Machine-learning estimates, not calculations

Cmcm TaB(001) on P63/mmc Tc(10-11) by ML-estimated r2SCAN+rVV10 => work per unit area to separate the interface into two free surfaces 5.57 J/m2
bcc Na(100) on CrB-type TaB(001) by ML-estimated r2SCAN+rVV10 => work per unit area to separate the interface into two free surfaces 1.36 J/m2
cubic V₃Si(100) on tetragonal K₂MgH₄(001) by ML-estimated r2SCAN+rVV10 (remark: this method failed a lab check: work of separation) => work per unit area to separate the interface into two free surfaces 0.78 J/m2
β′-NbRu(110) on tetragonal SnO₂(110) by ML-estimated r2SCAN+rVV10 (remark: this method failed a lab check: work of separation) => work per unit area to separate the interface into two free surfaces 3.11 J/m2
orthorhombic RuB₂(100) on cubic ZnSe(111)A by ML-estimated r2SCAN+rVV10 (remark: this method failed a lab check: work of separation) => work per unit area to separate the interface into two free surfaces 1.18 J/m2
hexagonal WC(11-20) on cubic RuAl(110) by ML-estimated r2SCAN+rVV10 => work per unit area to separate the interface into two free surfaces 4.56 J/m2
hexagonal TaS₂(0001) on marcasite-type NiSb₂(010) by ML-estimated r2SCAN+rVV10 => work per unit area to separate the interface into two free surfaces 0.59 J/m2
cubic CoSi(111) on cubic Ar(111) by ML-estimated r2SCAN+rVV10 (remark: this method failed a lab check: work of separation) => work per unit area to separate the interface into two free surfaces 0.19 J/m2